Estimated by a model fitted to DFT

With estimated r2SCAN+rVV10, we obtain for a Ba3In2O6(001) [I4/mmm]/BaNb2O6(010) [C222_1] stack an ideal work of separation of 0.52 J m⁻².

With estimated r2SCAN+rVV10, we obtain for Pmn21 WTe2(001) on C2/c Lu2SiO5(20-1) (remark: this method failed a lab check: work of separation) an ideal work of separation of 0.4 J m⁻².

With estimated r2SCAN+rVV10, we obtain for Pm-3m PdCu3(111) on Fm-3m K2Pt(111) (remark: this method failed a lab check: work of separation) an ideal work of separation of 1.45 J m⁻².

With estimated r2SCAN+rVV10, we obtain for a Cu3NbS4(110) [P-43m]/CaZrO3(100) [Pnma] stack an ideal work of separation of 1.01 J m⁻².

Calculations on a ScPt(110) [Pm-3m]/Sr(10-10) [P6_3/mmc] stack with estimated r2SCAN+rVV10 yield an ideal work of separation of 1.44 J m⁻².

With estimated r2SCAN+rVV10, we obtain for a ZrTe2(0001) [P-3m1]/Pt2B(0001) [P6_3/mmc] stack an ideal work of separation of 1.28 J m⁻².

With estimated r2SCAN+rVV10, we obtain for P63/mmc Ti3Al(0001) on Fm-3m NdS(100) an ideal work of separation of 2.02 J m⁻².

Calculations on a MoP(10-11) [P-6m2]/Co(100) [Fm-3m] stack with estimated r2SCAN+rVV10 yield an ideal work of separation of 4 J m⁻².